Estimates for ideal, clean interfaces

Within surrogate r2SCAN+rVV10, P42/mnm CoGa3(001) on Fm-3m La(111) is found to have a work of separation per unit area of 2.87 J/m2.
Within surrogate r2SCAN+rVV10, C2/m NbSb2(20-1) on Pna21 ZnSiN2(010) (remark: this method failed a lab check: work of separation) is found to have a work of separation per unit area of 0.97 J/m2.
Within surrogate r2SCAN+rVV10, tetragonal TaAs(001) on a hexagonal ScAl3C3(10-10) substrate (remark: this method failed a lab check: work of separation) is found to have a work of separation per unit area of 2.86 J/m2.
Within surrogate r2SCAN+rVV10, TaN(10-10) (P-6m2) on a cubic YbPd(110) substrate is found to have a work of separation per unit area of 1.97 J/m2.
Within surrogate r2SCAN+rVV10, Im-3m Na(110) on P4/mmm BaNb4O6(001) is found to have a work of separation per unit area of 1.17 J/m2.
tetragonal Gd2BiO2(001) on a cubic Ni(110) substrate was studied in surrogate r2SCAN+rVV10, where its work of separation per unit area equals 2.96 J/m2.
monoclinic NbSb2(001) on an orthorhombic V2C(111) substrate was studied in surrogate r2SCAN+rVV10, where its work of separation per unit area equals 3.44 J/m2.
Within surrogate r2SCAN+rVV10, W(110) (Im-3m) on an orthorhombic Cs2P3(111) substrate (remark: this method failed a lab check: work of separation) is found to have a work of separation per unit area of 1.45 J/m2.
Within surrogate r2SCAN+rVV10, tetragonal MnPt(001) on a cubic Rh(110) substrate is found to have a work of separation per unit area of 4.85 J/m2.
Within surrogate r2SCAN+rVV10, cubic TiIr3(100) on a monoclinic Sr2Ru3O10(10-1) substrate is found to have a work of separation per unit area of 4.92 J/m2.
Within surrogate r2SCAN+rVV10, R-3m Al4C3(0001) on R-3m TlSbTe2(0001) is found to have a work of separation per unit area of 0.33 J/m2.
C2 Ni5Ge3(100) on Fm-3m BaF2(110) was studied in surrogate r2SCAN+rVV10 (remark: this method failed a lab check: work of separation), where its work of separation per unit area equals 0.55 J/m2.
orthorhombic PtGe2(110) on a hexagonal Ti(10-11) substrate was studied in surrogate r2SCAN+rVV10, where its work of separation per unit area equals 3.46 J/m2.
cubic RbCl(100) on a tetragonal CaWO4(101) substrate was studied in surrogate r2SCAN+rVV10, where its work of separation per unit area equals 0.54 J/m2.
cubic Mo(110) on a cubic ErSb(100) substrate was studied in surrogate r2SCAN+rVV10, where its work of separation per unit area equals 2.54 J/m2.
Within surrogate r2SCAN+rVV10, cubic Ag2O(100) on a cubic RbBr(100) substrate is found to have a work of separation per unit area of 0.81 J/m2.
Within surrogate r2SCAN+rVV10, hexagonal Ru(10-11) on a tetragonal CuAl2(110) substrate is found to have a work of separation per unit area of 5.12 J/m2.
cubic PaIr3(100) on a cubic HoRh(100) substrate was studied in surrogate r2SCAN+rVV10, where its work of separation per unit area equals 4.81 J/m2.
Within surrogate r2SCAN+rVV10, the Cu(111)–Mo-terminated Mo3Si(001) interface (remark: this method has passed no lab check, and failed one on pairs that react) is found to have an interface separation energy of 3.07 J/m2.
Within surrogate r2SCAN+rVV10, orthorhombic ZrSi2(010) on an orthorhombic GeS(100) substrate (remark: this method failed a lab check: work of separation) is found to have a work of separation per unit area of 1.95 J/m2.
rhombohedral Ba2PCl(0001) on a rhombohedral NaHoS2(0001) substrate was studied in surrogate r2SCAN+rVV10, where its work of separation per unit area equals 0.12 J/m2.
tetragonal YSi2(101) on a trigonal Ni2In3(0001) substrate was studied in surrogate r2SCAN+rVV10, where its work of separation per unit area equals 2.19 J/m2.
Within surrogate r2SCAN+rVV10, the Ni(111)–SrVO3(110) interface (remark: this method has passed no lab check, and failed one on pairs that react) is found to have an interface separation energy of 1.48 J/m2.
Within surrogate r2SCAN+rVV10, the Cd(0001)–WSi2(101) interface (remark: this method has passed no lab check, and failed one on pairs that react) is found to have an interface separation energy of 1.51 J/m2.